Neural-network predictions for materials that may not exist (not calculations).

We ran ML-r2SCAN on Ca3Pt4Au4 (I4/mmm) and found that its formation enthalpy is -0.71 eV atom⁻¹.
We ran ML-r2SCAN on the (0001) surface plane of trigonal Hf2LaN3 (No. 164) and found that its workfunction is 3.03 eV.
When ScPdSn2 (I4/mmm) is calculated with ML-r2SCAN, the shear modulus is 34.5 GPa.
We ran ML-r2SCAN on AuIn2 on diamond(110) and found that its areal energy density of the interface is 4.50 J m⁻².
When CuZn(110) on GeO2(100) (rutile structure) is calculated with ML-r²SCAN+rVV10 with HSE06 band edges, the Φ_Bn is -0.16 eV.
We ran an ML model of a dielectric-dependent hybrid+SOC on the Ba0.5Sr0.5Zr0.75Ti0.25O3–Pb0.5Sr0.5SnO3 heterointerface, strained to Sr0.5Pb0.5Hf0.5Sn0.5O3 (001) (remark: this method failed a lab check) and found that its conduction band lineup (Sr0.5Pb0.5SnO3 measured from Ba0.5Sr0.5Zr0.75Ti0.25O3) is -0.66 eV.
When HfRu (110)/Au2O3 (100) is calculated with ML-r²SCAN+rVV10 (remark: this method failed a lab check), the work of separation W_sep is 5.90 J m⁻².
When the Zn0.75Mg0.25O–GaN heterointerface, strained to ZnO (10−10) is calculated with ML-HSE06+SOC (remark: this method failed a lab check), the conduction band lineup (GaN measured from Mg0.25Zn0.75O) is -0.02 eV.